Estimates from a network trained on simulations for known or invented materials (not simulated directly)

ML-r²SCAN with HSE06 band edges run on film of La₃Sn₇ on 4H-SiC(0001) (remark: this method failed a lab check) finished: electron barrier = 1.3 eV
ML-DFT (r2SCAN) run on ZnS(001) surface (space group #62) finished: ionization potential = 6.2 eV
ML-DFT (r2SCAN) run on Ra₃Nb₂V₂CdO₁₄ (space group #164), point defect v_O[0], O-rich finished: defect formation energy = 4.3 eV
ML-DFT (r2SCAN) run on Li₃Sc₂As₃O₁₂(011̄) surface (space group #2) finished: surface energy = 0.7 J/m²
ML-hybrid DFT (HSE06) run on Ra₇Zr(BO₃)₆ (space group #148) finished: predicted band gap = 5.4 eV
ML-r²SCAN+rVV10 with HSE06 band edges run on PbTe(110) (Fm3̄m) grown on SiO₂(101̄1) (P3₂21), coincidence cell 4 finished: valence offset (film less substrate) = 3.9 eV
ML-r²SCAN+rVV10 with HSE06 band edges run on HfSe₃(001) (P2₁/m) grown on AlSb(110) (F4̄3m), coincidence cell 2 finished: valence offset (film less substrate) = -0.3 eV
ML-DFT (r2SCAN) run on BaHfN₂ (space group #6) finished: electronic permittivity by r2SCAN = 6.5
ML-DFT (r2SCAN) run on Hf₃Rh/a-HfSiO₄ stack (remark: a learned potential made the glass; this method failed a lab check) finished: effective work function = 3.9 eV
ML-r²SCAN+rVV10 run on Cs₂TiTl₂Sn₄Cl₁₆ (space group #225) finished: mean electron mass = 8 electron masses
ML-r²SCANh run on Li₂ThN₂ (space group #164) (remark: without LO-TO splitting) finished: top optical phonon = 591 cm⁻¹
ML-r²SCAN+rVV10 run on CuPd(110) on SiO2(100) (rutile structure) (remark: this method failed a lab check) finished: work of separation = 0.4 J/m²
ML-r²SCAN+rVV10 run on Sc₄SbTe₄ (space group #29) finished: plasma frequency = 2.2 eV
an ML model of a learned potential run on a-GaLaYOxNy (Ga:La:Y = 55:25:20, O:N = 77:23) finished: density = 5.1 g/cm³
ML-DFT (r2SCAN) run on film of PtSn on SiGe(110) finished: interface energy = 0.5 J/m²
ML-DFT (r2SCAN) run on Ge in Ni at 900 K finished: free energy of segregation to grain boundaries = -0.4 eV
ML-r²SCAN with HSE06 band edges run on MgB2 on ZnO(000-1) (remark: this method failed a lab check) finished: electron barrier = -0.1 eV
ML-DFT (r2SCAN) run on largely disordered Tl/a-Al₂O₃ stack (remark: a learned potential made the glass; this method failed a lab check) finished: effective work function = 3.8 eV
ML-DFT (r2SCAN) run on ScNi₆Si₄ (space group #187) finished: predicted band gap = 0.0 eV
ML-r²SCAN+rVV10 run on a-Al₀.₅₅Zr₀.₃₇Ta₀.₀₈O₁.₇₆₅ (remark: a learned potential made the glass) finished: formation energy = -3.4 eV/atom
ML-hybrid DFT (HSE06) run on Ba2PtGe2 (space group C2/m) finished: predicted band gap = 0.0 eV
ML-r²SCANh run on Mg₂Cd₃TeS₄ (space group #8) (remark: without LO-TO splitting) finished: top optical phonon = 353 cm⁻¹
ML-DFT (r2SCAN) run on La₃Ga₈HgIr₆ (space group #160), La–Hg exchange defect, charge: 0 finished: energy to exchange two nearby atoms = 1.7 eV
ML-r²SCAN with HSE06 band edges run on Ba2Y2O5 (space group C2/m), S on Y's site, in the growth that favours it most (remark: further charges may be stable) finished: formation energy with Fermi level in mid gap = 2.9 eV
ML-DFT (r2SCAN) run on Pt₂Cu₃ (space group #11) finished: plasma frequency = 5.4 eV
ML-r²SCAN+rVV10 run on Mg2Al6Zn2O13 (space group I-43m) finished: energy of formation = -3.0 eV per atom
ML-r²SCAN+U run on SrMnNi₅O₁₂ (space group #2) finished: shear modulus = 52 GPa
ML-r²SCAN with HSE06 band edges run on film of PtPb₄ on AlGaN₂(101̄0) (remark: this method failed a lab check) finished: electron barrier = 2.1 eV
ML-hybrid DFT (HSE06) run on KBe₃Te₂ (space group #12), point defect V_Be (remark: further charges may be stable) finished: transition level above valence band (0/-1) = 0.5 eV
ML-DFT (r2SCAN) run on LuCo₃Sb₄O₁₆ (space group #5) (remark: without LO-TO splitting) finished: top optical phonon = 770 cm⁻¹
ML-DFT (r2SCAN) run on Na3BaO4 (space group P2/c) finished: energy of formation = -1.5 eV per atom
ML-r²SCAN+rVV10 with HSE06 band edges run on Fm-3m Xe(111) on P3221 SiO2(01-11), fit 3 finished: valence offset (film less substrate) = 2.7 eV